All values below are estimates from a machine-learned model of what the named method would give, not calculations or measurements. Some random noise has been added.

As for the amorphous HfO1.22N0.52/SiGe(001) interface with the Na_i defect (remark: an idealized interface; a learned potential made the glass), the minimum segregation energy (interface minus semiconductor interior, at the most favourable site) with ML-r2SCAN comes out at -3.2 eV.
We consider an interface between Yb3Si5 and SiGe(001) containing a substitutional Bi atom (remark: an idealized interface), for which the ML-r2SCAN interfacial dopant segregation energy is -1.26 eV.
In this work, the pair stabilization energy (energy saved by combining two neutral defects into a neutral complex) for the nearest-neighbour configuration of the Ga monovacancy and one Bi atom in place of a host Ga atom in zinc-blende GaAs at the ML-HSE06 level is 2.38 eV.
[ML-r2SCAN] The segregation energy (minimum dopant energy over interface sites minus its energy within the semiconductor) for one Ni atom in an interstitial position located at the Si(110)/TaNi2Ga boundary (remark: an idealized interface) is about -1.0 eV.
ML-r2SCAN+rVV10 work of separation for Sn(100) deposited over a sheet density of 2.9e14 H atoms per cm² on rhombohedral trifluoride-type AlF3(11-20) (remark: this method failed a lab check: a work of adhesion's change between two substrates): 0.6 J/m².
